Machine-learning estimates, not calculations

film of cubic FeCo (110) on hexagonal lanthanum (0001); estimated r2SCAN+rVV10; work of separation (WoS) 3.19 J/m2
film of cubic LaRu2 (111) on cubic rubidium fluoride (100); estimated r2SCAN+rVV10 (remark: this method failed a lab check: work of separation); work of separation (WoS) 0.56 J/m2